Calculated results with some random noise added

At the approximate hybrid DFT (HSE06) level, Cl on O's site next to Mg on Zr's site in monoclinic ZrO2 (P21/c) (remark: the host may rearrange around Cl_O–Mg_Zr(+1)) shows a transition level below conduction band (+3/+1) of 4.47 eV.
According to approximate hybrid DFT (HSE06), a substitutional nitrogen impurity at the oxygen site (N_O) in tetragonal rutile SnO2 (remark: N_O(+5) can rearrange into a lower defect; N_O(+5) may not be converged; N_O(+4) may not be converged; the host may rearrange around N_O(+4); the host may rearrange around N_O(+5)) has a transition level below conduction band (+5/+4) of 2.39 eV.
At the approximate hybrid DFT (HSE06) level, a carbon–aluminum defect pair (C_i–Al_Si) in 4H-SiC (P63mc, hexagonal) shows a transition level below conduction band (+1/0) of 1.23 eV.
At the approximate hybrid DFT (HSE06) level, Ga on Al's site next to interstitial N in wurtzite AlN (P63mc) shows a transition level below conduction band (0/-1) of 2.43 eV.
According to approximate hybrid DFT (HSE06), a vacancy–vacancy defect pair (V_O–V_O) in ZrSiO4 (I41/amd, tetragonal) has a transition level below conduction band (+4/+1) of 3.34 eV.
According to approximate hybrid DFT (HSE06), a silicon–carbon defect pair (Si_Ga–C_O) in beta-Ga2O3 (C2/m, monoclinic) has a transition level below conduction band (+1/0) of 1.31 eV.
At the approximate hybrid DFT (HSE06) level, a magnesium–lithium defect pair (Mg_Zn–Li_Zn) in InGaZnO4 (P2/m, monoclinic) (chemically ordered alloy) shows a transition level below conduction band (+1/0) of 3.19 eV.
At the approximate hybrid DFT (HSE06) level, a lutetium–carbon defect pair (Lu_Hf–C_O) in m-HfO2 shows a transition level below conduction band (+3/+2) of 3.04 eV.
At the approximate hybrid DFT (HSE06) level, a nitrogen–aluminum defect pair (N_O–Al_Si) in alpha-quartz SiO2 (P3221, trigonal) (remark: the host may rearrange around Al_Si–N_O(+2)) shows a transition level below conduction band (+2/+1) of 7.3 eV.
At the approximate hybrid DFT (HSE06) level, a hydrogen–magnesium defect pair (H_i–Mg_C) in diamond (C) shows a transition level below conduction band (+1/0) of 3.78 eV.
At the approximate hybrid DFT (HSE06) level, a fluorine–carbon defect pair (F_O–C_O) in ordered Hf0.5Zr0.5O2 (Pc, monoclinic) (chemically ordered alloy) shows a transition level below conduction band (-1/-2) of -0.02 eV.
At the approximate hybrid DFT (HSE06) level, an iron–aluminum defect pair (Fe_i–Al_Si) in Si shows a transition level below conduction band (+1/0) of 1.44 eV.